Surrogate-model predictions

Formula; Symmetry; Case; Method; Remark; Result
α-quartz SiO2; P3221; Sb on Si's site next to interstitial Cu; ML-estimated hybrid DFT (HSE06); shallow levels aren't counted; transition level ε(+1/0) measured down from the CBM 4.55 eV
monoclinic zirconium oxide; P2_1/c, no. 14; substitutional Sr impurity at the Zr site next to a substitutional Li impurity at the Zr site; surrogate hybrid DFT (HSE06); shallow levels aren't counted; transition level ε(0/-1) measured down from the CBM 4.2 eV
diamond cubic Si; Fd-3m; Cl on Si's site next to interstitial Cu; ML-estimated hybrid DFT (HSE06); shallow levels aren't counted; transition level ε(+1/0) measured down from the CBM 0.5 eV
wurtzite AlN; P63mc; Na on Al's site next to interstitial O; surrogate hybrid DFT (HSE06); shallow levels aren't counted; transition level ε(+2/+1) measured down from the CBM 5.4 eV